Estimates, from a fitted model

Columns: ML-estimated volume per atom [Å³ per atom]; ML-estimated melting point [K]; ML-estimated Young's modulus E [GPa]
TePF5 is 17.28, 410, 20
K2PdSn4N4 is 20.0, 1100, 72
LaCu0.75Nb0.25O3 is 12.83, 1900, 160
TeH9C3Se2S is 14.11, 430, 14
NaNbSb2As2O9 is 15.49, 980, 58
La9Na6O27Tm2V3 is 14.49, 1700, 120
Ta5GeBN is 13.86, 2700, 350
CsS3I is 33.9, 590, 15
Ru2H16SN3O6F9 is 9.37, 430, 29
Rb9Sc3PbBr20 is 36.6, 890, 18
Ba7B12Co12 is 16.67, 1600, 110
KScCl4 is 27.9, 850, 24
Y2CrC3 is 13.52, 2200, 210
BeAg2GeTe4 is 27.8, 960, 47
HfH10NCl3O4 is 11.49, 540, 27
Ni2BH8C4N2O3 is 9.78, 640, 35
FeBS3 is 16.61, 1100, 71
Ga4FeAsPb3O12 is 14.61, 1300, 78
NiIrCl6 is 22.1, 600, 30
Ba2F13Rh4 is 14.32, 1100, 61
KNdO2 is 17.65, 2100, 120
Ce10Zr8O3 is 24.8, 1500, 78
Mg2Ge0.7Si0.3 (Fm-3m) is 21.6, 1400, 110
CsC6O3N2H4Br3 is 15.79, 500, 15